Surrogate-model predictions

formula; method; remark; result
hexagonal Sr(0001) on a cubic TiRu(100) substrate; surrogate r2SCAN+rVV10; -; separation work 2.22 J m-2
Pb(001) on Mo2N(001) (anti-anatase structure); surrogate r2SCAN+rVV10; this method has passed no lab check, and failed one on pairs that react; ideal work of separation (W_sep) 1.7 J m-2